Compound	Symmetry	Method	K_0 [GPa]
AlZn2AgSr	Imm2	ML-r2SCAN meta-GGA	58